Estimates from a network trained on simulations for real and hypothetical materials (not first-principles results).

## F6Ni3O6Sb4 [I-43m], Ni and Sb on each other's sites, charge: 0
ML-r²SCAN+U results
energy to exchange two nearby atoms: 2.95 eV

## SrSc2Mn9B6 [P6/mmm], Mn and Sc on each other's sites, charge: 0
ML-r2SCAN results
energy to exchange two nearby atoms: 1.93 eV

## dicalcium silicide (Ca2Si) [Pnma], Ca and Si on each other's sites, charge: 0
ML-r2SCAN results
energy to exchange two nearby atoms: 4.48 eV

## Mg12P7Tm2 [P-6], Mg and Tm on each other's sites, charge: 0
ML-r2SCAN results
energy to exchange two nearby atoms: 0.56 eV

## La4Zr2Sc2Mn2Se15 [Cc], Mn and Zr on each other's sites, charge: 0
ML-r2SCAN results
energy to exchange two nearby atoms: 0.51 eV

## Al18Ge3Pt3Y2 [I-4], Pt and Y on each other's sites, charge: 0
ML-r2SCAN results
energy to exchange two nearby atoms: 2.78 eV

## Ca6Ge7O16 [I-43d], Ge and Ca on each other's sites, charge: 0
ML-r2SCAN results
energy to exchange two nearby atoms: 2.66 eV

## Mo2Se3 [P2_1/m], Mo and Se on each other's sites, charge: 0
ML-r2SCAN results
energy to exchange two nearby atoms: 5.60 eV

## Ag2SnTe4Y [R-3m], Y and Ag on each other's sites, charge: 0
ML-r²SCAN+rVV10 results
energy to exchange two nearby atoms: 0.42 eV

## TiTa14Ru [Cmmm], Ti and Ru on each other's sites, charge: 0
ML-r2SCAN results
energy to exchange two nearby atoms: -0.18 eV

## Co3Ni8O4Se12 [R-3m], Co and Ni on each other's sites, charge: 0
ML-r2SCAN results
energy to exchange two nearby atoms: 0.10 eV

## yttrium tungstate (Y2W3O12) [P2_13], Y and W on each other's sites, charge: 0
ML-r2SCAN results
energy to exchange two nearby atoms: 4.88 eV

## Mg2NiPtP [Cmm2], Ni and Pt on each other's sites, charge: 0
ML-r2SCAN results
energy to exchange two nearby atoms: 0.46 eV

## ordered In0.75Ga0.25As [P-43m], In and As on each other's sites, charge: 0
ML-r2SCAN results
energy to exchange two nearby atoms: 2.35 eV

## LiVSe2 [P63/mmc], Se and V on each other's sites, charge: 0
ML-r²SCAN+rVV10 results
energy to exchange two nearby atoms: 6.24 eV

## ordered InAs0.5P0.5 [I-42d], As and In on each other's sites, charge: 0
ML-r2SCAN results
energy to exchange two nearby atoms: 3.06 eV